Properties predicted by machine learning for materials that may not exist

Sc4Ni21Bi2Sb6Te3 [P-4m2]
functional: ML-DFT-HSE06
predicted E_gap: 0.00 eV

chromium zirconium tantalum oxide CrZrTaO6 [P-31c]
functional: ML-DFT-HSE06
predicted E_gap: 4.13 eV

LiTb3Y3Al3Se14 [P1]
functional: ML-evGW0
remark: 4f levels left out
predicted E_gap: 3.28 eV

bismuth indium sulfide BiIn2S4 [Imma]
functional: ML-DFT-HSE06
predicted E_gap: 0.00 eV

InSiZrS3 [Cmcm]
functional: ML-DFT-HSE06
predicted E_gap: 0.10 eV

Ca5Hf6Th3MgS24 [P-31m]
functional: ML-DFT-HSE06
predicted E_gap: 2.79 eV

NH4CsCd2F6 [Pmn2_1]
functional: ML-DFT-HSE06
predicted E_gap: 5.35 eV

LaMgTiN3 [Cc]
functional: ML-DFT-HSE06
predicted E_gap: 2.91 eV